Calculated results with some random noise added

When the C_Al-O_i pair in alpha-Al2O3 (R-3c) is calculated with approximate HSE06, the energy gain upon C_Al(+1) + O_i(+1) → C_Al–O_i(+2) is 1.23 eV. When the first-neighbour pair formed by one Sr atom in place of a host Hf atom and a single Al atom replacing Zr in HfZrO4 (Pc) (an ordered alloy) is calculated with approximate HSE06 (remark: the host may rearrange around Al_Zr–Sr_Hf(0)), the fixed-charge binding energy for Al_Zr(0) + Sr_Hf(0) → Al_Zr–Sr_Hf(0) is 1.62 eV. We ran approximate HSE06 on In on Hf's site next to S on O's site in monoclinic HfO2 (remark: In_Hf–S_O(+7) may not be converged; In_Hf–S_O(+5) can rearrange into a lower defect; In_Hf–S_O(+5) may not be converged; a level of In_Hf–S_O may be missing) and found that its +7/+5 level relative to the VBM is -0.1 eV. When one As atom in place of a host N atom adjacent to Mn substituting for Ga in wurtzite GaN is calculated with approximate HSE06, the pair binding energy at total charge +2 is 1.22 eV. We ran approximate HSE06 on the Li_Al-Mg_Al complex in wurtzite AlN and found that its energy of the 0/-1 transition below the conduction band bottom is 4.53 eV.